A fitted model's guesses:

[ML-r2SCAN] monoclinic ZrTlS2F (P21/m): effective mass of holes = 0.66 m₀